# Estimates from a network trained on simulations for known or invented materials

When Cd$_{2}$GeN$_{2}$S (space group R3, No. 146) is calculated with ML-HSE06, the predicted bandgap is 1.90 eV. When ordered Si$_{2.5}$Sn$_{0.5}$N$_{3}$O$_{13}$ (space group P3c1, No. 158) is calculated with ML-HSE06, the predicted bandgap is 4.49 eV. We ran ML-HSE06 on AgPd$_{4}$Te$_{8}$ (space group F-43m, No. 216) and found that its predicted bandgap is 0.00 eV. When ordered IrAsTe$_{0.5}$Se$_{0.5}$ (space group P2$_{1}$, No. 4) is calculated with ML-DD-r²SCANH with spin-orbit coupling, the predicted bandgap is 1.42 eV. We ran ML-HSE06 on In3SbS2 (space group Cmc21) and found that its predicted bandgap is 0.48 eV. We ran ML-HSE06 on Cs$_{2}$NpO$_{6}$Rb$_{3}$ (space group C2/m, No. 12) and found that its predicted bandgap is 3.21 eV. When Sr2YPdO6 (space group Fm-3m) is calculated with ML-HSE06, the predicted bandgap is 0.00 eV. When CGeO$_{6}$Sn (space group P4$_{2}$nm, No. 102) is calculated with ML-HSE06, the predicted bandgap is 3.53 eV. When Ca$_{2}$HgOS$_{7}$Si$_{2}$Zn (space group R3, No. 146) is calculated with ML-HSE06, the predicted bandgap is 3.28 eV. When Au$_{4}$InSe$_{9}$Y (space group C2, No. 5) is calculated with ML-HSE06, the predicted bandgap is 1.20 eV. We ran ML-HSE06 on CsLiNpS3 (space group Cmcm) and found that its predicted bandgap is 2.49 eV. We ran ML-HSE06 on Ca<sub>6</sub>CeMnAgBr<sub>18</sub> (space group P-4m2) and found that its predicted bandgap is 2.69 eV. We ran ML-HSE06 on S$_{6}$Te$_{2}$Zr (space group C2/m, No. 12) and found that its predicted bandgap is 1.39 eV. When BrO$_{7}$Sb$_{5}$ (space group Pnn2, No. 34) is calculated with ML-HSE06, the predicted bandgap is 3.58 eV. We ran ML-HSE06 on Cl$_{10}$MgO$_{6}$P$_{4}$ (space group P-1, No. 2) and found that its predicted bandgap is 6.00 eV. When Bi$_{12}$O$_{20}$Zn (space group P-43m, No. 215) is calculated with ML-HSE06, the predicted bandgap is 0.00 eV.